Estimated by a model fitted to DFT

According to ML-HSE, a chlorine–bismuth defect pair (Cl_{i}–Bi_{Si}) in 4H-SiC has a pairing energy (> 0 is attractive) for Fermi level at the valence band maximum of -0.38 eV.
At the estimated HSE level, an oxygen–lanthanum defect pair (O_{As}–La_{Ga}) in CuAu-I ordered In0.5Ga0.5As (ordered alloy phase) shows a pairing energy (> 0 is attractive) for Fermi level at the valence band maximum of 0.91 eV.
According to ML-HSE, F on As's site next to Sn on Ga's site in zinc-blende GaAs (F-43m) has a pairing energy (> 0 is attractive) for (F_{As}–Sn_{Ga})³⁺ from F_{As}²⁺ + Sn_{Ga}⁺ of -0.6 eV.
At the ML-estimated HSE level, W on Al's site next to a vacancy of N in wurtzite AlN (P63mc) shows a pairing energy (> 0 is attractive) for (W_{Al}–V_{N})⁺ from W_{Al}⁰ + V_{N}⁺ of 1.78 eV.
At the ML-predicted HSE level, Br on N's site next to Ge on Si's site in beta-Si3N4 (P63/m) shows a pairing energy (> 0 is attractive) for neutral defects of 1.51 eV.
At the ML-HSE level, an oxygen–lanthanum defect pair (O_{i}–La_{Hf}) in monoclinic HfO2 (P2_1/c) shows a pairing energy (> 0 is attractive) for Fermi level at the host's own trapped hole's level of 0.62 eV.
According to estimated HSE, a nitrogen–tantalum defect pair (N_{i}–Ta_{Hf}) in ordered Hf0.5Zr0.5O2 (Pc) (ordered alloy phase) has a pairing energy (> 0 is attractive) for (Ta_{Hf}–N_{i})⁴⁺ from Ta_{Hf}⁺ + N_{i}³⁺ of -0.02 eV.
At the ML-estimated HSE level, a manganese–gallium defect pair (Mn_{Al}–Ga_{Al}) in theta-Al2O3 shows a pairing energy (> 0 is attractive) for Fermi level at the conduction band minimum of -0.03 eV.
At the ML-predicted HSE level, a tungsten–tantalum defect pair (W_{Si}–Ta_{Si}) in sinoite (Si2N2O) shows a pairing energy (> 0 is attractive) for (Ta_{Si}–W_{Si})⁻ from Ta_{Si}⁻ + W_{Si}⁰ of 0.98 eV.
According to estimated HSE, a gallium–aluminum defect pair (Ga_{N}–Al_{B}) in zincblende BN has a pairing energy (> 0 is attractive) for (Al_{B}–Ga_{N})²⁺ from Al_{B}⁰ + Ga_{N}²⁺ of 0.55 eV.
According to ML-estimated HSE, a vacancy–carbon defect pair (V_{Y}–C_{Y}) in cubic Y2O3 has a pairing energy (> 0 is attractive) for (C_{Y}–V_{Y})⁶⁻ from C_{Y}³⁻ + V_{Y}³⁻ of -1.51 eV.
According to ML-predicted HSE, a gallium–arsenic defect pair (Ga_{i}–As_{Ga}) in β-Ga2O3 (C2/m) has a pairing energy (> 0 is attractive) for neutral defects of 1.04 eV.
According to ML-HSE, a lithium–germanium defect pair (Li_{i}–Ge_{Ga}) in wurtzite GaN (P6_3mc) has a pairing energy (> 0 is attractive) for (Ge_{Ga}–Li_{i})⁰ from Ge_{Ga}⁺ + Li_{i}⁺ + 2 e⁻ of -0.47 eV.
At the ML-HSE level, a magnesium–calcium defect pair (Mg_{Ga}–Ca_{Ga}) in InGaZnO4 (P2/m) (ordered alloy phase) shows a pairing energy (> 0 is attractive) for (Ca_{Ga}–Mg_{Ga})⁺ from Ca_{Ga}⁺ + Mg_{Ga}⁰ of 0.47 eV.
According to surrogate HSE, a fluorine–gallium defect pair (F_{i}–Ga_{Mo}) in 2H-MoS2 has a pairing energy (> 0 is attractive) for (Ga_{Mo}–F_{i})³⁻ from Ga_{Mo}²⁻ + F_{i}⁻ of -0.59 eV.
According to ML-HSE, a fluorine–silicon defect pair (F_{i}–Si_{C}) in diamond (C) has a pairing energy (> 0 is attractive) for neutral defects of 0.55 eV.
At the ML-estimated HSE level, N on O's site next to interstitial Cl in bixbyite In2O3 (Ia-3) shows a pairing energy (> 0 is attractive) for (N_{O}–Cl_{i})⁴⁺ from N_{O}³⁺ + Cl_{i}⁺ of -0.8 eV.
According to surrogate HSE, a silicon–lanthanum defect pair (Si_{Sb}–La_{Ga}) in zincblende GaSb (F-43m) has a pairing energy (> 0 is attractive) for neutral defects of 0.19 eV.
According to estimated HSE, a nitrogen–zirconium defect pair (N_{i}–Zr_{Si}) in quartz (SiO2) (P3_221) has a pairing energy (> 0 is attractive) for neutral defects of 0.42 eV.
At the ML-HSE level, a vacancy–zirconium defect pair (V_{Te}–Zr_{Zn}) in zincblende ZnTe shows a pairing energy (> 0 is attractive) for (Zr_{Zn}–V_{Te})²⁺ from Zr_{Zn}²⁺ + V_{Te}⁰ of 0.53 eV.
According to ML-predicted HSE, a lutetium–carbon defect pair (Lu_{Sc}–C_{O}) in cubic Sc2O3 (Ia-3) has a pairing energy (> 0 is attractive) for (C_{O}–Lu_{Sc})²⁻ from C_{O}²⁻ + Lu_{Sc}⁰ of 0.01 eV.
At the estimated HSE level, a sulfur–fluorine defect pair (S_{O}–F_{O}) in hexagonal GeO2 shows a pairing energy (> 0 is attractive) for neutral defects of 0.56 eV.
According to surrogate HSE, Ti on Mg's site next to interstitial Li in MgO (Fm-3m) has a pairing energy (> 0 is attractive) for (Ti_{Mg}–Li_{i})⁺ from Ti_{Mg}⁰ + Li_{i}⁺ of 0.24 eV.
According to surrogate HSE, a potassium–gallium defect pair (K_{i}–Ga_{Si}) in c-Si has a pairing energy (> 0 is attractive) for Fermi level at the valence band maximum of 0.6 eV.
According to estimated HSE, a lithium–hydrogen defect pair (Li_{i}–H_{i}) in tetragonal SnO has a pairing energy (> 0 is attractive) for Fermi level at the conduction band minimum of -0.03 eV.
According to surrogate HSE, a titanium–beryllium defect pair (Ti_{In}–Be_{In}) in zincblende InP has a pairing energy (> 0 is attractive) for (Be_{In}–Ti_{In})⁻ from Be_{In}⁻ + Ti_{In}⁰ of 0.01 eV.
At the surrogate HSE level, Ga on Al's site next to interstitial H in rhombohedral LaAlO3 (R-3c) shows a pairing energy (> 0 is attractive) for Fermi level at the conduction band minimum of 0.16 eV.
At the ML-HSE level, Al on Sn's site next to interstitial Co in rutile SnO2 (P42/mnm) shows a pairing energy (> 0 is attractive) for (Al_{Sn}–Co_{i})⁺ from Al_{Sn}⁻ + Co_{i}²⁺ of 1.46 eV.
According to estimated HSE, a vacancy–lithium defect pair (V_{Zr}–Li_{Zr}) in zircon-type ZrSiO4 has a pairing energy (> 0 is attractive) for (Li_{Zr}–V_{Zr})⁻ from Li_{Zr}⁻ + V_{Zr}⁰ of 1.41 eV.
According to surrogate HSE, a titanium divacancy (V_{Ti}–V_{Ti}) in rutile TiO2 has a pairing energy (> 0 is attractive) for Fermi level in the middle of the gap of -0.81 eV.
At the ML-estimated HSE level, a nitrogen–barium defect pair (N_{i}–Ba_{Zn}) in zincblende ZnS shows a pairing energy (> 0 is attractive) for Fermi level at the conduction band minimum of 0.24 eV.
According to ML-HSE, Mg on La's site next to Mn on La's site in hexagonal La2O3 (P-3m1) has a pairing energy (> 0 is attractive) for (Mg_{La}–Mn_{La})⁺ from Mg_{La}⁰ + Mn_{La}⁺ of 0.55 eV.